About these data: all values are estimated by a machine-learned model of the named method and are neither calculated nor measured. Some random noise has been added.

The table lists the ML-predicted r2SCAN interface segregation energy for the Mg-on-Si substitution at the buried interface of V3Ge-covered SiGe(110) (remark: an idealized interface) as -1.6 eV.
Going by ML-predicted r2SCAN, the separation energy per unit area (after relaxation, impurity kept on the side that minimizes the energy) for the Na(110)/ZrO2(101) (tetragonal zirconia structure) interface with 5.3 H atoms per square nanometre (remark: not checked against measurements) should be 1.04 J/m².
Modelling Bi on a host lattice site directly beside Pd on the Si sublattice in Si (Fd-3m) (remark: all defects neutral) with ML-predicted HSE06, one finds that the defect-defect binding energy is 1.5 eV.
For a film of Pd(001) on MgO(110) (rock salt structure) with 4.0e14 atoms/cm² of H at the interface (remark: not checked against measurements), we find the ML-predicted r2SCAN work of adhesion (energy per area to part the interface into relaxed surfaces, leaving the impurity where the energy is lower) to be about 1.6 J/m².
Within the ML-predicted r2SCAN approximation, the separation energy per unit area (after relaxation, impurity kept on the side that minimizes the energy) for CaF2(111) (fluorite structure) covered first with Mn at an areal density of 5.9 nm^-2 and then with TiAl(101) (remark: not checked against measurements) takes the value 0.63 J/m².
According to ML-predicted r2SCAN, the relaxed separation work for TiB(210) (FeB structure) covered first with Cl at a coverage of 0.11 ML and then with TiN(001) (remark: not checked against measurements) equals 0.2 J/m².
Based on ML-predicted r2SCAN, the work of separation (relaxed separated slabs minus the joined interface, per unit area, with the impurity on its preferred side) for the interface between Cu(111) and Pd2Si(10-11) (Fe2P structure) containing an amount of Si equivalent to 3/4 ML (remark: not checked against measurements) is estimated at 1.7 J/m².
The ML-predicted r2SCAN+rVV10 functional places the relaxed separation energy per unit area for the Cr(110)/Zr-ended Zr2SnC(0001) (211 MAX structure) interface after the addition of 0.81 ML of H (remark: this method has passed no lab check, and failed one on pairs that react) at about 3.0 J/m2.
Method: ML-predicted r2SCAN; property: segregation energy (negative when the best interface site is more stable than a site inside the semiconductor); structure: TiPt3 on Si(111) with Mo at an interstitial site at the interface (remark: an idealized interface); value: -1.8 eV.
At the ML-predicted HSE06 level, the defect-defect binding energy for the first-neighbour pair formed by Pd on the Sr sublattice and a single Mn atom replacing Sr in tetragonal SrTiO3 (remark: all defects neutral) is 0.4 eV.
The ML-predicted r2SCAN+rVV10 value of the relaxed adhesion energy (work per area to split the interface, minimized over which surface keeps the impurity) for a film of Sn(100) on rock salt-type BaO(001) with 9.9 atoms of F per square nanometre at the interface (remark: this method failed a lab check: a work of adhesion's change between two substrates) is 1.3 J/m².
Within the ML-predicted r2SCAN approximation, the interface segregation energy for one Ni atom in an interstitial position at the interface of Si(110) with an overlayer of BaGe6 (relaxed from COD 4341768) (remark: an idealized interface) takes the value -0.4 eV.
The ML-predicted HSE06 prediction for the defect-defect binding energy of a complex of a single C atom replacing O and a vacancy on the Ti sublattice at nearest-neighbour separation in tetragonal SrTiO3 (remark: all defects neutral) is about 5.6 eV.
With exchange and correlation described by ML-predicted HSE06, the defect-defect binding energy for one Y atom in place of a host Ge atom as a nearest neighbour of Na on the Ge sublattice in SiGe (remark: all defects neutral) is about 2.88 eV.
As for the Nb(110)/zircon-type HfSiO4(101) boundary decorated with 11.4 atoms of H per square nanometre (remark: this method failed a lab check: a work of adhesion's change between two substrates), the film-substrate work of separation (including relaxation, with the impurity remaining on the surface where it is more stable) with ML-predicted r2SCAN+rVV10 comes out at about 1.1 J/m2.
The ML-predicted r2SCAN interface segregation energy (referenced to the dopant inside the semiconductor, negative if the best interface site attracts it) for a single vanadium interstitial at the interface of Mo on Ge(001) (remark: an idealized interface) is -2.6 eV.
